formula & functional & n-type Schottky barrier height [eV] \\
\hline
CuZn(110) on LaAlO3(10−14) (rhombohedral perovskite structure) & ML-r2SCAN+rVV10 with HSE06 band edges & 1.58 \\
Ce(001) on Sr-ended SrSnO3(010) (orthorhombic perovskite structure) & ML-r2SCAN+rVV10 with HSE06 band edges & -0.28 \\
Bi(0001)/LaPO$_4$(010) interface & ML-r2SCAN+rVV10 with HSE06 band edges & 3.68 \\
CoAl(110) on KCl(001) (rock salt structure) & ML-r2SCAN+rVV10 with HSE06 band edges & 3.09 \\
CoAl(110)/PbO(001) interface & ML-r2SCAN+rVV10 with HSE06 band edges & 0.76 \\
Ag(111)/BaO-terminated BaZrO$_3$(001) interface & ML-r2SCAN+rVV10 with HSE06 band edges & 2.46 \\
Tl(0001)/WO$_3$($\bar{1}$01) interface & ML-r2SCAN+rVV10 with HSE06 band edges & 0.07 \\
Ir(001)/NaCl(110) interface & ML-r2SCAN+rVV10 with HSE06 band edges & 2.85 \\
Pd(111)/SrO(110) interface & ML-r2SCAN+rVV10 with HSE06 band edges & 2.37 \\
Rh(001)/baddeleyite-type ZrO$_2$($\bar{1}$11) interface & ML-r2SCAN+rVV10 with HSE06 band edges & 2.03 \\
Ti(0001) on YAlO3(001) (orthorhombic perovskite structure) & ML-r2SCAN+rVV10 with HSE06 band edges & 2.54 \\
Pd(111)/Ta$_2$O$_5$(100) interface & ML-r2SCAN+rVV10 with HSE06 band edges & 1.12 \\
Pb(001)/YPO$_4$(100) interface & ML-r2SCAN+rVV10 with HSE06 band edges & 3.34 \\
TiN(001)/Nb$_2$O$_5$(111) interface & ML-r2SCAN+rVV10 with HSE06 band edges & 0.40 \\
In(101)/SrF$_2$(111) interface & ML-r2SCAN+rVV10 with HSE06 band edges & 3.13 \\
Na(110)/anatase-type TiO$_2$(001) interface & ML-r2SCAN+rVV10 with HSE06 band edges & -0.11 \\